Estimated by a model fitted to DFT

Pmmn CuTe(001)/P4/nmm PrOBr(001) stack
functional: ML-estimated r²SCAN+rVV10
remark: this method failed a lab check: work of separation
ideal work of separation (W_sep): 0.26 J/m^2

P-1 Mg2V2O7(010)/P21/c As2Se3(010) stack
functional: ML-estimated r²SCAN+rVV10
ideal work of separation (W_sep): 0.27 J/m^2

Fm-3m Co2MnSi(110)/P4/nmm BaHI(001) stack
functional: ML-estimated r²SCAN+rVV10
remark: this method failed a lab check: work of separation
ideal work of separation (W_sep): 0.42 J/m^2

Pnma Ir3Si4(100)/P31c Si3N4(10-10) stack
functional: ML-estimated r²SCAN+rVV10
remark: this method failed a lab check: work of separation
ideal work of separation (W_sep): 2.88 J/m^2